{"formula": "amorphous Ge₁₃Si₁₅As₃₁S₄₁ (at.%)", "xc": "an ML model of a learned potential", "ρ [g/cc]": 2.96}
{"formula": "CsSm(CO₃)₂", "sg": "C2/c, #15", "case": "Zr substitutional on Sm", "xc": "ML-DD-RSH-CAM", "remark": "further charges may be stable; 4f levels left out", "(+/0) thermodynamic transition level above the valence band edge [eV]": 6.03}